Formula  Symmetry  Method  Sunlight absorbed by an opaque piece [%]
Ti8OSe2  C2/m, #12  ML-r2SCAN  43.0
YbPdSn2  Cmcm, #63  ML-r2SCAN  41.7
Co2ScFe3  P4/mmm, #123  ML-r2SCAN  40.1
Sr6Ca3Al5Cu3  P63/mmc, #194  ML-r2SCAN  40.1
CaYMg  P4, #75  ML-r2SCAN  37.3
MgZnCu4As3P  P-4m2, #115  ML-r2SCAN  41.6
Sc3NiRh  P21/m, #11  ML-r2SCAN  44.8
Al4O5  I4/m, #87  ML-r2SCAN  46.4
LaNi4ZnV2  R-3m, #166  ML-r2SCAN  37.9
Ir2PdSn4  R-3m, #166  ML-r2SCAN  40.6
CaMg6Ag4  I4/mmm, #139  ML-r2SCAN+rVV10  15.5
Pd5Pt6Al  Immm, #71  ML-r2SCAN  24.7
Sc2AgSi3  Imm2, #44  ML-r2SCAN  44.2
La3RhZn5  P-62m, #189  ML-r2SCAN  36.7
PtCuZn4  C2/m, #12  ML-r2SCAN  25.5
Fe5AlB4  Pmmm, #47  ML-r2SCAN  46.8
Sr2Au4Al5  Fmmm, #69  ML-r2SCAN  37.8
Ca2AsSe  R-3m, #166  ML-r2SCAN+rVV10  66.0
Sr3MgZn8  R3m  ML-r2SCAN  24.7
La5Pt6  Cmmm  ML-r2SCAN  49.2
MgIrP  P-62m, #189  ML-r2SCAN  47.7
FInIr2Ga2  P-3m1  ML-r2SCAN  48.1
Mg6IrPd5  P2/m, #10  ML-r2SCAN  30.6
Sr2Ir4BSi3  P-4m2  ML-r2SCAN  46.4
Cu3Te2Mo6Ir6Pd10  Cm, #8  ML-r2SCAN  35.9
Y2Cu2GeSi  P-6m2, #187  ML-r2SCAN  46.4
Y3Ge5Au2  Pmc21, #26  ML-r2SCAN  42.3
Y3IrGe  Cmcm, #63  ML-r2SCAN  47.9
Ni2Rh4ZnAl  P4/mmm  ML-r2SCAN  35.1
TiTaCo  Cmcm, #63  ML-r2SCAN  41.2
Zr2Pd  Fmmm  ML-r2SCAN  35.4
Ta4V17Mo3Ru18  R3m  ML-r2SCAN  35.9